These calculated values have been blurred a little, so none is exact

HfO2 in Pca21, N on O's site next to Ta on Hf's site by approximate HSE06 → location of ε(+3/+2) above the valence band edge 1.45 eV
cubic Y2O3 in Ia-3, N-on-O substitution next to Al at a site normally held by Y by approximate HSE06 → binding energy for all-neutral constituents 0.35 eV
wurtzite GaN, complex of an oxygen atom occupying a nitrogen site and the nitrogen vacancy by approximate HSE06 → pair binding energy at total charge +4 -1.31 eV
monoclinic ZrO2, vacancy-assisted Y on Zr sites (with V_Zr) in the -5 charge state by approximate HSE06 (remark: The guest and the vacancy have formal charges of one sign, so they may repel, and be kept together only by the definition) → hopping barrier for long-range diffusion (along [0 0 1]) 2.18 eV